Estimated by a model fitted to DFT

ML-estimated r²SCAN+rVV10 gives KDyS2 (10-11) with a Bi3Se4 (0001) overlayer (remark: this method failed a lab check: work of separation) an ideal work of separation of 0.38 J/m2.

ML-estimated r²SCAN+rVV10 gives barium orthovanadate (01-12) with a bismuth ferrite (11-20) overlayer an ideal work of separation of 1.34 J/m2.